Estimates from a network trained on simulations for possibly hypothetical materials.

[ML-DFT-r2SCAN] amorphous Sn48Ga26In14Zn12 oxide (remark: a learned potential made the glass): dielectric constant κ (static) = 14
[ML-DFT-r2SCAN] amorphous Zr₀.₁₇Ge₀.₅₂H₀.₃₁ (mass density 2.066 g cm⁻³) (remark: a learned potential made the glass): dielectric constant κ (static) = 19
[ML-DFT-r2SCAN] amorphous silicon boron oxynitride (B/(Si+B) = 0.42, N/(N+O) = 0.14) (remark: a learned potential made the glass): dielectric constant κ (static) = 4.0
[ML-DFT-r2SCAN] amorphous Ti83Nb11Ta6 oxide (remark: a learned potential made the glass): dielectric constant κ (static) = 31
[ML-DFT-r2SCAN] amorphous In₀.₆Mg₀.₄O₁.₃ (remark: a learned potential made the glass): dielectric constant κ (static) = 14
[ML-DFT-r2SCAN] amorphous Al₀.₆₈Ti₀.₁₇Ta₀.₁₅O₁.₇₃₅ (remark: a learned potential made the glass): dielectric constant κ (static) = 13
[ML-DFT-r2SCAN] amorphous C38Si38N24 at 2.965 g/cm³ (remark: a learned potential made the glass): dielectric constant κ (static) = 12
[ML-DFT-r2SCAN] amorphous In₀.₆₈Si₀.₃₂O₁.₆₆ (remark: a learned potential made the glass): dielectric constant κ (static) = 12
[ML-DFT-r2SCAN] amorphous Al₀.₇₂Si₀.₁₉La₀.₀₉O₁.₅₉₅ (remark: a learned potential made the glass): dielectric constant κ (static) = 9
[ML-DFT-r2SCAN] amorphous Te₀.₄₈Y₀.₂₃Bi₀.₂₂Si₀.₀₇O₁.₇₇₅ (remark: a learned potential made the glass): dielectric constant κ (static) = 18
[ML-DFT-r2SCAN] amorphous Ti₀.₄₃Te₀.₂₆Se₀.₃₁ (remark: a learned potential made the glass): dielectric constant κ (static) = 21
[ML-DFT-r2SCAN] amorphous In₀.₆₆Al₀.₂₄Si₀.₁O₁.₅₅ (remark: a learned potential made the glass): dielectric constant κ (static) = 13
[ML-DFT-r2SCAN] amorphous Hf₀.₆₉Sc₀.₂₃Zr₀.₀₈O₁.₈₈₅ (remark: a learned potential made the glass): dielectric constant κ (static) = 20
[ML-DFT-r2SCAN] amorphous Zn₀.₃₉P₀.₃Ga₀.₁₆Si₀.₁₅O₁.₆₈ (remark: a learned potential made the glass): dielectric constant κ (static) = 8
[ML-DFT-r2SCAN] amorphous Al–Si (30 at.% Al and 70 at.% Si, mass density 2.482 g cm⁻³) (remark: a learned potential made the glass): dielectric constant κ (static) = 18
[ML-DFT-r2SCAN] amorphous Si56Sc27Zr17 oxide (remark: a learned potential made the glass): dielectric constant κ (static) = 9
[ML-DFT-r2SCAN] amorphous Bi69Zr22Pb9 oxide (remark: a learned potential made the glass): dielectric constant κ (static) = 25
[ML-DFT-r2SCAN] amorphous hafnium magnesium oxynitride (Mg/(Hf+Mg) = 0.3, N/(N+O) = 0.41) (remark: a learned potential made the glass): dielectric constant κ (static) = 21
[ML-DFT-r2SCAN] amorphous La₀.₄₁Hf₀.₃₄Ta₀.₂₅O₁.₉₂ (remark: a learned potential made the glass): dielectric constant κ (static) = 21
[ML-DFT-r2SCAN] amorphous Ti₀.₆₇Nb₀.₃₃O₂.₁₆₅ (remark: a learned potential made the glass): dielectric constant κ (static) = 30
[ML-DFT-r2SCAN] amorphous Ti81Ca14Nb5 oxide (remark: a learned potential made the glass): dielectric constant κ (static) = 29
[ML-DFT-r2SCAN] amorphous Zr₀.₃₉Bi₀.₃₃W₀.₂₈O₂.₁₁₅ (remark: a learned potential made the glass): dielectric constant κ (static) = 20
[ML-DFT-r2SCAN] amorphous Si39Al35Zr26 oxide (remark: a learned potential made the glass): dielectric constant κ (static) = 9
[ML-DFT-r2SCAN] amorphous Na70Si16Ti8Nb6 oxide (remark: a learned potential made the glass): dielectric constant κ (static) = 9
[ML-DFT-r2SCAN] amorphous Te69Ge31 oxide (remark: a learned potential made the glass): dielectric constant κ (static) = 16
[ML-DFT-r2SCAN] amorphous lanthanum zirconium oxynitride (Zr/(La+Zr) = 0.5, N/(N+O) = 0.07) (remark: a learned potential made the glass): dielectric constant κ (static) = 25
[ML-DFT-r2SCAN] amorphous Y77Sr23 oxide (remark: a learned potential made the glass): dielectric constant κ (static) = 17
[ML-DFT-r2SCAN] amorphous Si₀.₉₇Sr₀.₀₃O₁.₉₇ (remark: a learned potential made the glass): dielectric constant κ (static) = 4.2
[ML-DFT-r2SCAN] amorphous As₀.₀₇Se₀.₄S₀.₅₃ (remark: a learned potential made the glass): dielectric constant κ (static) = 6.3
[ML-DFT-r2SCAN] amorphous Ti₀.₇₄La₀.₂₆O₁.₈₇ (remark: a learned potential made the glass): dielectric constant κ (static) = 29
[ML-DFT-r2SCAN] amorphous hafnium lanthanum oxynitride (La/(Hf+La) = 0.22, N/(N+O) = 0.41) (remark: a learned potential made the glass): dielectric constant κ (static) = 24
[ML-DFT-r2SCAN] amorphous Ge26Si10Te23Se41 (remark: a learned potential made the glass): dielectric constant κ (static) = 12